ML-r²SCAN with hybrid band edges predicts that Ga0.9Ho0.1O0.91N0.39 on a SiGe substrate (remark: a learned potential made the glass; this method failed a lab check; 4f levels left out) has a ΔEc (Ga0.9Ho0.1O0.91N0.39 relative to SiGe) of -0.1 eV.
ML-r²SCAN with hybrid band edges gives Al0.6In0.4O1.29N0.14 on a SiGe substrate (remark: a learned potential made the glass; this method failed a lab check) a ΔEc (Al0.6In0.4O1.29N0.14 relative to SiGe) of 0.0 eV.
ML-r²SCAN with hybrid band edges predicts that La0.7Ga0.3O1.5 on a 4H-SiC substrate (remark: a learned potential made the glass; this method failed a lab check) has a ΔEc (La0.7Ga0.3O1.5 relative to 4H-SiC) of 0.2 eV.
ML-r²SCAN with hybrid band edges gives Si0.9Zn0.1O1.9 on a GaN substrate (remark: a learned potential made the glass; this method failed a lab check) a ΔEc (Si0.9Zn0.1O1.9 relative to GaN) of 3.4 eV.